Surrogate-model predictions

At the surrogate r2SCAN+rVV10 level, Fd-3m LiZn(100) on Im-3m Nb(100) shows a work of interfacial separation of 2.42 J m-2.

At the surrogate r2SCAN+rVV10 level, I4/mcm Hf2Si(101) on P6/mmm YSi2(10-11) shows a work of interfacial separation of 2.86 J m-2.

According to surrogate r2SCAN+rVV10, Pm-3m Ni3Ge(110) on Fm-3m Ag(100) has a work of interfacial separation of 2.75 J m-2.

According to surrogate r2SCAN+rVV10, Fm-3m Fe3Al(111) on P6_3/mmc YSF(0001) (remark: this method failed a lab check: work of separation) has a work of interfacial separation of 1.25 J m-2.